crystal, theory, remark, result
amorphous Si54Sr46 oxynitride with 39% N, ML-r2SCAN meta-GGA, a learned potential made the glass, estimated bandgap with tail states 2.86 eV
non-crystalline silicon strontium tantalum oxide (Si0.45Sr0.4Ta0.15O1.675), ML-r2SCAN meta-GGA, a learned potential made the glass, estimated bandgap with tail states 4.17 eV
amorphous As29Ge17S54, ML-HSE06 hybrid DFT, a learned potential made the glass, estimated gap without tail states 2.62 eV
non-crystalline Sc-Y-Ti-O (cation ratio Sc:Y:Ti = 76:20:4), ML-HSE06 hybrid DFT, a learned potential made the glass, estimated bandgap with tail states 4.79 eV